Estimated by a model fitted to DFT

When Ta in place of one Hf atom paired with substitutional Zn on the Zr sublattice in HfZrO4 (space group Pc) (an ordered alloy) is calculated with ML-predicted HSE06, the energy released by the reaction Ta_Hf(-1) + Zn_Zr(-2) → Ta_Hf–Zn_Zr(-3) is 0 eV.

When an extra, interstitial fluorine atom paired with a hydrogen interstitial in C (space group Fd-3m) is calculated with ML-HSE06 (remark: shallow levels aren't counted), the 0/-1 level relative to the VBM is 3.65 eV.

We ran ML-estimated HSE06 on a complex of Ba substituting for Si and a Ti_Si substitution in β-Si3N4 and found that its energy lowering upon pairing, Ba_Si(+1) + Ti_Si(0) → Ba_Si–Ti_Si(+1) is 0.62 eV.

When Al on the Y site paired with substitutional Ti on the Y sublattice in bixbyite Y2O3 is calculated with estimated HSE06 (remark: shallow levels aren't counted), the ε(+1/0) above the valence band maximum is 3.89 eV.

When Si migration by the interstitial mechanism in GaN (space group P63mc) (wurtzite, charge 0) is calculated with estimated HSE06, the migration energy is 1.23 eV.

We ran ML-HSE06 on substitutional C on the Si site adjacent to an interstitial K atom in silicon and found that its complex binding energy with E_F at mid-gap is -0.21 eV.

We ran estimated HSE06 on K on Si's site next to S on O's site in quartz (SiO2) (space group P3221) and found that its binding energy of the +2 complex is 5.83 eV.

When the 1NN complex of an extra F atom between lattice sites with B occupying one In site in zinc-blende InP (space group F-43m) is calculated with ML-estimated HSE06 (remark: shallow levels aren't counted), the E(0/-1) − E_VBM is 0.55 eV.

When O on interstitial sites with charge -2 in Ge (space group Fd-3m) (diamond-cubic) is calculated with ML-estimated r2SCAN, the diffusion barrier is 1.37 eV.

When the nearest-neighbour pair of F at a site normally held by C and Y at a site normally held by Si in 4H-SiC is calculated with estimated HSE06 (remark: shallow levels aren't counted), the transition level above valence band (+1/0) is 1.57 eV.

We ran ML-HSE06 on a nearest-neighbor pair of an indium atom occupying a hafnium site and a germanium atom occupying a hafnium site in HfSiO4 (space group I41/amd) and found that its energy lowering upon pairing, Ge_Hf(-2) + In_Hf(-1) → Ge_Hf–In_Hf(-3) is -0.48 eV.

When Hf on the Ga sublattice paired with the Mn_i defect at nearest-neighbour distance in beta-Ga2O3 (space group C2/m) is calculated with estimated HSE06 (remark: shallow levels aren't counted), the +3/+2 charge-state transition energy above the VBM is 2.2 eV.

We ran surrogate HSE06 on substitutional Sc on the Hf sublattice paired with interstitial Na in monoclinic HfO2 (space group P21/c) and found that its binding energy (positive if they attract) (Sc_Hf(-1) + Na_i(0) → Sc_Hf–Na_i(-1)) is 0.35 eV.

We ran ML-estimated HSE06 on Mg replacing an Al atom paired with Sn substituting for Al in θ-Al2O3 (remark: shallow levels aren't counted) and found that its 0/-2 thermodynamic level (from VBM) is 5.58 eV.

We ran estimated HSE06 on the Se_N-Fe_i pair in wurtzite AlN and found that its binding energy with the Fermi level at mid-gap is -0.43 eV.

When the N_O-P_Zr complex in monoclinic ZrO2 (space group P21/c) is calculated with ML-HSE06, the binding energy for N_O(-1) + P_Zr(+1) → N_O–P_Zr(0) is 0.99 eV.